triclinic Y6Mg3Al10Sn2 [P1]
functional: ML-r²SCAN
bulk modulus: 70 GPa